Machine-learning estimates, not calculations

When cubic Cu3Au (110) on a trigonal Ni2In3 (10-10) substrate is calculated with ML-predicted r2SCAN+rVV10, the interfacial work of separation is 2.9 J/m².
When hexagonal WSe2 (0001) on a cubic ThO2 (111) substrate is calculated with ML-predicted r2SCAN+rVV10, the interfacial work of separation is 0.4 J/m².
We ran ML-predicted r2SCAN+rVV10 on B32 LiGa (111) on a hexagonal MoN (11-20) substrate and found that its interfacial work of separation is 2.3 J/m².
When tetragonal NbP (001) on a tetragonal Ca4Sb2O (001) substrate is calculated with ML-predicted r2SCAN+rVV10 (remark: this method failed a lab check: work of separation), the interfacial work of separation is 1.9 J/m².
We ran ML-predicted r2SCAN+rVV10 on Sr(111) on BeAl2O4(100) (olivine structure) (remark: this method failed a lab check: a work of adhesion's change between two substrates) and found that its interfacial work of separation is 1.8 J/m².
When P63/mmc NiSb(0001) on R-3m YOF(0001) is calculated with ML-predicted r2SCAN+rVV10 (remark: this method failed a lab check: work of separation), the interfacial work of separation is 1.1 J/m².
When hexagonal Ti2AlC (0001) on a TaN (10-11) [P-62m] substrate is calculated with ML-predicted r2SCAN+rVV10, the interfacial work of separation is 4.3 J/m².
When perovskite Ti3AlN (110) on a tetragonal CuAl2 (110) substrate is calculated with ML-predicted r2SCAN+rVV10, the interfacial work of separation is 3.8 J/m².
We ran ML-predicted r2SCAN+rVV10 on P63/mcm Ti5Si3(10-10) on Cmcm NiB(010) and found that its interfacial work of separation is 4 J/m².
We ran ML-predicted r2SCAN+rVV10 on Fe2P-type Pd2Si (10-10) on a hexagonal Nb2GaC (0001) substrate and found that its interfacial work of separation is 4.4 J/m².
We ran ML-predicted r2SCAN+rVV10 on Fddd TiSi2(010) on Pm-3m YMg(110) and found that its interfacial work of separation is 2.5 J/m².
When Im-3m W(111) on R-3m MoB2(10-14) is calculated with ML-predicted r2SCAN+rVV10, the interfacial work of separation is 4.3 J/m².